Machine-learning estimates, not calculations

a Ga(010) coating on ZnTiO3(0001) (ilmenite structure) was studied in surrogate r²SCAN+rVV10 (remark: this method failed a lab check: a work of adhesion's change between two substrates), where its reversible work per unit area to separate the interface into two free surfaces equals 0.96 J m-2.